Properties predicted by machine learning for known or invented materials (not first-principles results):

| Crystal | Symmetry | Case | Method | Remark | Result |
|---|---|---|---|---|---|
| TaSi2(10-11)/tetragonal GeO2(110) interface, lattice match 2 | - | - | ML-r²SCAN+rVV10 | this method failed a lab check | work of separation 1.51 J/m² |
| Ag2CdGeTe3Se | Cm | Sb_Ge center, at the defect's most favorable μ limit | ML-r²SCAN+rVV10 with HSE06 band edges | further charges may be stable | formation energy with Fermi level in mid gap 0.92 eV |
| Fr3RhF6 | Fm-3m | (331) surface, from the bulk band edges | ML-HSE | - | ionization potential 5.59 eV |
| CaAl2/SiGe(110) contact | - | - | ML-r²SCAN with HSE06 band edges | this method failed a lab check | electron barrier 0.65 eV |
| SrMoO3(110) (cubic perovskite type)/Pt3Sn(111) interface | - | - | ML-r²SCAN+rVV10 | this method failed a lab check | work of separation 1.68 J/m² |
| Ti3SbS8 | R-3m | (10-14) surface | ML-r²SCAN+rVV10 | - | work function 5.75 eV |
| AgZnGaTe3 | Cm | - | ML-r²SCAN | - | static permittivity 12.0 |
| Sm5Si3C | P6_3/mcm | - | ML-r²SCAN | - | mean linear thermal expansion at 300 K 10.4 ppm/K |
| MnLa2O4 | Fd-3m | (311) surface | ML-r²SCAN | - | surface energy 0.85 J/m² |
| Au in the Al matrix (T = 450 K) | - | - | ML-r²SCAN | - | free energy of segregation to grain boundaries -0.46 eV |
| C6H10O3 | P-1 | - | ML-r²SCAN | - | mean lattice thermal conductivity with one isotope of each element at 300 K by the Boltzmann equation in r2SCAN 1.69 W/(m K) |
| Nb3SnS6 | Pnma | (010) surface | ML-r²SCAN+rVV10 | - | surface energy 0.30 J/m² |
| Sb2OSe2 | P-1 | at a temperature of 300 K | ML-r²SCAN+rVV10 | - | isotopically pure lattice thermal conductivity 1.67 W/(m K) |
| Bi2CrIrO6 | C2/c | - | ML-r²SCAN+U | - | hole mass 2.13 m_e |
| In0.4375Ga0.5625As0.75P0.25/Hg0.4375Zn0.5625S0.4375Se0.4375Te0.125 heterojunction, pseudomorphic on InP(001) | - | - | ML-HSE06 with spin–orbit coupling | this method failed a lab check | electron barrier from the first layer into the second -0.23 eV |
| Na6V2O5(AsO4)2 | C2/c | - | ML-r²SCAN | - | bulk modulus 51.7 GPa |